Read every value below as a machine-learned estimate of what the stated method would give, not as a calculation or measurement. Some random noise has been added.

Modelling N on Si's site next to Sc on Si's site in zinc-blende SiGe (F-43m, an ordered alloy) with ML-estimated HSE06 hybrid DFT, one finds that the binding energy of the complex (neutral pair from neutral constituents, > 0 is attractive) is about 1.4 eV.
Modelling the defect in diamond cubic silicon made by adding niobium at an interstitial site to the GaV cluster with ML-estimated HSE06 hybrid DFT, one finds that the neutral-interstitial binding energy is about 2.87 eV.
Result for a dopant-vacancy complex of composition NSeV in Ge, ML-estimated HSE06 hybrid DFT level, full dissociation energy (cost of separating the cluster into a vacancy and individual dopants, all neutral): 4.09 eV.
The short answer is that the ML-estimated HSE06 hybrid DFT complex binding energy for neutral defects (isolated defects minus complex) for the Pd-In pair (Pd_{Si}–In_{Si}) in Si (elemental silicon) is about 1.10 eV.
For the capture energy (drop in energy on adding one neutral interstitial to the neutral cluster) for the titanium interstitial added to a vacancy with four Be on neighbouring lattice sites in diamond-cubic germanium (Fd-3m), the ML-estimated HSE06 hybrid DFT value is about 2.0 eV.
For the ruthenium interstitial trapped by a vacancy with three B on neighbouring lattice sites in diamond cubic Si (Fd-3m), ML-estimated HSE06 hybrid DFT gives the trapping energy (energy released when the neutral cluster binds one more neutral interstitial) as 3.7 eV.
When the complex formed by vanadium in an interstitial position and a substitutional C atom in diamond-cubic Ge is treated with ML-estimated HSE06 hybrid DFT, the association energy (energy released on pairing) for neutral defects is about 1.7 eV.
In the ML-estimated HSE06 hybrid DFT description of B on Ge's site next to Cu on Si's site in zinc-blende SiGe (F-43m, an ordered alloy), the pair binding energy (energy released on pairing) for neutral pair from neutral constituents is about 0.1 eV.
With ML-estimated HSE06 hybrid DFT, the binding energy of the complex (neutral defects, energy released on pairing) for the manganese–titanium complex (Mn_i–Ti_Si) in diamond cubic silicon is about 1.11 eV.
This section concerns Se_Ge-Bi_Ge in zinc-blende SiGe (ordered alloy phase), whose pair binding energy (positive if bound) for neutral defects in ML-estimated HSE06 hybrid DFT is 0.5 eV.
Note that the ML-estimated HSE06 hybrid DFT binding energy of the complex (neutral defects, positive if bound) for Zn at a substitutional site paired with Te at a substitutional site in Si is 2.6 eV.
